formula & symmetry & theory & result \\
\hline
Y2Fe2Co15 & R-3m & ML-DFT (r2SCAN) & plasma frequency ω_p 3.71 eV \\
NiTiTe4 & Cmce & ML-r²SCAN+rVV10 & plasma frequency ω_p 2.46 eV \\
Ni4Pt5 & C2/m & ML-DFT (r2SCAN) & plasma frequency ω_p 4.87 eV \\
Co2Si6Pd3RuW & C2 & ML-DFT (r2SCAN) & plasma frequency ω_p 2.76 eV \\
Hf2Co2In & P21/m & ML-DFT (r2SCAN) & plasma frequency ω_p 2.47 eV \\
Zr6AlCu7Au4 & P1 & ML-DFT (r2SCAN) & plasma frequency ω_p 2.33 eV \\
PdAs2S4 & P-3m1 & ML-r²SCAN+rVV10 & plasma frequency ω_p 2.12 eV \\
Mn2FeCu2Pt9Au5 & Pmmm & ML-DFT (r2SCAN) & plasma frequency ω_p 4.93 eV \\
Er2Fe3Al & I4/mmm & ML-DFT (r2SCAN) & plasma frequency ω_p 2.39 eV \\
V5Mo4Pd & P4/mmm & ML-DFT (r2SCAN) & plasma frequency ω_p 4.35 eV \\
H2ZnGa3 & Pmc21 & ML-DFT (r2SCAN) & plasma frequency ω_p 6.06 eV \\
V12Co9Ni2B5 & P3m1 & ML-DFT (r2SCAN) & plasma frequency ω_p 1.50 eV \\
Nb2MoTe2Se4 & R3m & ML-r²SCAN+rVV10 & plasma frequency ω_p 1.34 eV \\
TmMn4Si8 & I4/mmm & ML-r²SCAN, from the Fermi surface & average plasma frequency ω_p 1.95 eV \\
ordered TiIn0.5Al0.5 & P3 & ML-DFT (r2SCAN) & plasma frequency ω_p 2.07 eV \\
Ta4C2Hg & R-3m & ML-DFT (r2SCAN) & plasma frequency ω_p 3.93 eV \\
Y6Al5Co3Ni8 & C2/m & ML-DFT (r2SCAN) & plasma frequency ω_p 2.27 eV \\
Zr4AgC3 & Ama2 & ML-DFT (r2SCAN) & plasma frequency ω_p 2.80 eV \\
NdGe3Sn & I4mm & ML-DFT (r2SCAN) & plasma frequency ω_p 5.40 eV \\
Mn8Fe9SiSn3Au3 & Fd-3m & ML-DFT (r2SCAN) & plasma frequency ω_p 3.17 eV \\
TiNbAs4 & I4/mcm & ML-DFT (r2SCAN) & plasma frequency ω_p 3.30 eV \\
BaMgIn3Cu3Ag4 & Cm & ML-DFT (r2SCAN) & plasma frequency ω_p 4.95 eV \\
Sc3Cu2Zn9 & Immm & ML-DFT (r2SCAN) & plasma frequency ω_p 4.17 eV \\
Y3MnPt12 & P4/mmm & ML-DFT (r2SCAN) & plasma frequency ω_p 4.12 eV \\
NbNi4Sb16 & C2/c & ML-DFT (r2SCAN) & plasma frequency ω_p 2.13 eV \\
Li2AlZn2GaCu2 & F-43m & ML-DFT (r2SCAN) & plasma frequency ω_p 7.94 eV \\
NdTiGa2 & Cmmm & ML-DFT (r2SCAN) & plasma frequency ω_p 2.73 eV \\
La3Mg4Al2 & C2/m & ML-DFT (r2SCAN) & plasma frequency ω_p 2.37 eV \\
Sm7Zn7Ni5Sn7W & P63/mmc & ML-DFT (r2SCAN) & plasma frequency ω_p 1.83 eV \\
Sr2Pt6SnTi & C2/m & ML-DFT (r2SCAN) & plasma frequency ω_p 2.84 eV \\
Ti12Fe6In & Im-3 & ML-DFT (r2SCAN) & plasma frequency ω_p 2.13 eV \\
Sr3La2PrTe6 & C2/m & ML-r²SCAN+rVV10 & plasma frequency ω_p 3.20 eV \\